Estimated by a model fitted to DFT

ZnGaInO4 [P2/m, No. 10], He_{i} migration, ordered crystalline, q=+2 | ML-predicted r2SCAN | migration barrier: 1.31 eV
BeO [P6_3mc, No. 186], Hf_{i} migration, wurtzite, q=+1 | estimated r2SCAN | migration barrier: 1.65 eV
Al5Y3O12 [Ia-3d, No. 230], S_{i} migration, garnet, q=-2 | estimated r2SCAN | migration barrier: 1.15 eV
GeO2 [P3_121, No. 152], C_{i} migration, α-quartz, q=-2 | estimated r2SCAN | migration barrier: 1.89 eV
Cu2O [Pn-3m, No. 224], Zr_{i} migration, cuprite, q=+4 | ML-estimated r2SCAN | migration barrier: 0.99 eV
C [Fd-3m, No. 227], Cu_{i} migration, diamond-cubic, q=+2 | ML-predicted HSE06 | migration barrier: 0.63 eV
In2O3 [Ia-3, No. 206], Bi_{i} migration, bixbyite, q=+5 | ML-predicted r2SCAN | migration barrier: 1.89 eV
MoS2 [P63/mmc], Pt migration by the interstitial mechanism, bulk 2H, charge +1 | estimated r2SCAN | migration barrier: 0.9 eV
GaSb [F-43m, No. 216], Pt_{i} migration, zinc-blende, q=+2 | ML-HSE06 | migration barrier: 0.82 eV
GaAs [F-43m, No. 216], Sn_{i} migration, zinc-blende, q=+4 | ML-predicted r2SCAN | migration barrier: 2.05 eV
MgO [Fm-3m, No. 225], O-vacancy-assisted migration of O-site P, rock-salt, q=+1 | ML-r2SCAN | migration barrier: 2.96 eV
Si [Fd-3m, No. 227], Zr_{i} migration, diamond-cubic, q=0 | estimated r2SCAN | migration barrier: 2.22 eV